Approximate values from a learned model for materials that may not exist (not simulated directly)

Task: estimate the ML-r2SCAN meta-GGA result for Mg2Pd4SSn4 [#13].
Answer: absorptive part ε_2 of the interband dielectric function averaged from 800 to 2500 nm 40.4

Q: What does ML-r2SCAN meta-GGA give for Cr4NiTe4 [#215]?
A: The absorptive part ε_2 of the interband dielectric function averaged from 800 to 2500 nm is 10.7.

Q: What does ML-r2SCAN meta-GGA give for PdRh2Zn4 [#139]?
A: The absorptive part ε_2 of the interband dielectric function averaged from 800 to 2500 nm is 29.7.

Q: What does ML-r2SCAN meta-GGA give for MgHf [Cmme]?
A: The absorptive part ε_2 of the interband dielectric function averaged from 800 to 2500 nm is 39.3.

Task: estimate the ML-r2SCAN meta-GGA result for Ba2LaAu [P4mm].
Answer: absorptive part ε_2 of the interband dielectric function averaged from 800 to 2500 nm 31.4

Task: estimate the ML-r2SCAN meta-GGA result for AuCuHfNi [#216].
Answer: absorptive part ε_2 of the interband dielectric function averaged from 800 to 2500 nm 34.3

Task: estimate the ML-r2SCAN meta-GGA result for Ca3Cu8Zn [I4/mcm].
Answer: absorptive part ε_2 of the interband dielectric function averaged from 800 to 2500 nm 42.4

Task: estimate the ML-r2SCAN meta-GGA result for Ga8Ge3Mn2 [#65].
Answer: absorptive part ε_2 of the interband dielectric function averaged from 800 to 2500 nm 58.9

Q: What does ML-r2SCAN meta-GGA give for Ge3Mo4V [#140]?
A: The absorptive part ε_2 of the interband dielectric function averaged from 800 to 2500 nm is 53.8.

Q: What does ML-r2SCAN meta-GGA give for CrCu2Pd6 [#12]?
A: The absorptive part ε_2 of the interband dielectric function averaged from 800 to 2500 nm is 61.1.

Q: What does ML-r2SCAN meta-GGA give for Ag9Ca3Rh2 [#71]?
A: The absorptive part ε_2 of the interband dielectric function averaged from 800 to 2500 nm is 38.7.

Q: What does ML-r2SCAN meta-GGA give for Al14Rh13 [#229]?
A: The absorptive part ε_2 of the interband dielectric function averaged from 800 to 2500 nm is 24.4.

Q: What does ML-r2SCAN meta-GGA give for NiSc2Zn16 [#160]?
A: The absorptive part ε_2 of the interband dielectric function averaged from 800 to 2500 nm is 50.0.

Task: estimate the ML-r2SCAN meta-GGA result for Pd4PtZn5 [#123].
Answer: absorptive part ε_2 of the interband dielectric function averaged from 800 to 2500 nm 16.5

Q: What does ML-r2SCAN meta-GGA give for Hf6MgZn2In2Co3 [I4/mmm]?
A: The absorptive part ε_2 of the interband dielectric function averaged from 800 to 2500 nm is 35.3.

Task: estimate the ML-r2SCAN meta-GGA result for CrFeSiZn [#216].
Answer: absorptive part ε_2 of the interband dielectric function averaged from 800 to 2500 nm 22.7

Task: estimate the ML-r2SCAN meta-GGA result for CaGa2PdY [#44].
Answer: absorptive part ε_2 of the interband dielectric function averaged from 800 to 2500 nm 33.4

Task: estimate the ML-r2SCAN meta-GGA result for AuFe4Ni5 [#123].
Answer: absorptive part ε_2 of the interband dielectric function averaged from 800 to 2500 nm 25.4

Task: estimate the ML-r2SCAN meta-GGA result for LaZrCr7Ga [R-3m].
Answer: absorptive part ε_2 of the interband dielectric function averaged from 800 to 2500 nm 41.6

Q: What does ML-r2SCAN meta-GGA give for In2Pb8Pd [#12]?
A: The absorptive part ε_2 of the interband dielectric function averaged from 800 to 2500 nm is 74.4.

Task: estimate the ML-r2SCAN meta-GGA result for CaGe2Tc2 [#160].
Answer: absorptive part ε_2 of the interband dielectric function averaged from 800 to 2500 nm 25.8

Task: estimate the ML-r2SCAN meta-GGA result for CrIr6Ni5Rh2 [#123].
Answer: absorptive part ε_2 of the interband dielectric function averaged from 800 to 2500 nm 88.1

Task: estimate the ML-r2SCAN+rVV10 result for Co4TeP2O [Cmcm].
Answer: absorptive part ε_2 of the interband dielectric function averaged from 800 to 2500 nm 25.9

Q: What does ML-r2SCAN+rVV10 give for AsCa4P4Pt4Sn3 [#129]?
A: The absorptive part ε_2 of the interband dielectric function averaged from 800 to 2500 nm is 20.8.